# Machine-learning estimates for possibly hypothetical materials (not first-principles results)

ML-r2SCAN+rVV10 run on single-layer BiOBr/As(011̄2) finished: work of separation without relaxation = 0.3 J/m2
ML-r2SCAN+rVV10 run on HgInBiTe4 [C2/m] finished: r2SCAN-BTE orientationally averaged lattice thermal conductivity at room temperature in the isotopically pure limit = 0.5 W/mK
ML-HSE06 run on Fe3Cr2Ti3O12 [Cc] finished: ion-clamped dielectric constant = 5.4
ML-r2SCAN with HSE06 band edges run on copper thiogallate [Cc, No. 9], copper-site vacancy (remark: further charges may be stable) finished: acceptor ionization energy (0/-1) = 0.1 eV
ML-r2SCAN with HSE06 band edges run on AuSn on an O-terminated diamond(100) substrate (remark: this method failed a lab check) finished: Schottky barrier Φn = 3.1 eV
ML-r2SCAN+rVV10 run on Im-3m Ta(100) on P63mc BeO(10-10) (remark: this method failed a lab check) finished: work of separation W_sep = 1.3 J/m2
ML-HSE06 run on BaMg₂Sb₂ [P3̄m1, No. 164] finished: ion-clamped dielectric constant = 9
ML-r2SCAN+U run on Mn₂Mo₅O₁₆ [P2/c, No. 13] finished: conduction-band effective mass = 9 m₀
ML-r2SCAN with HSE06 band edges run on ordered In₀.₂₅Ga₀.₇₅N [Cm, No. 8], indium-site vacancy (remark: further charges may be stable) finished: acceptor ionization energy (0/-1) = 1.4 eV
ML-r2SCAN+rVV10 run on AuIn₃Te₄ [I4mm, No. 107] finished: Drude plasma frequency = 2.8 eV
ML-r2SCAN+rVV10 run on amorphous Se92Y8 oxide (remark: a learned potential made the glass) finished: modulus of elasticity = 39 GPa
ML-r2SCAN run on HfAs₈O₁₈ [C2/c, No. 15], for T = 300 K finished: isotopically pure κph = 2.3 W/mK
ML-r2SCAN+U run on Ca₂Tl₂V₂Co₈O₁₉ [P1̄, No. 2] finished: conduction-band effective mass = 4 m₀
ML-r2SCAN+rVV10 run on KNdS₂(101̄4) grown on AuSn₄(110) (remark: this method failed a lab check) finished: work of separation W_sep = 0.6 J/m2
ML-r2SCAN run on CrMg₄Cu [Pmma, No. 51] finished: formation enthalpy = 0.1 eV/atom
ML-r2SCAN run on ordered AgIn₀.₅Al₀.₅ [Pmm2, No. 25] finished: formation enthalpy = 0.0 eV/atom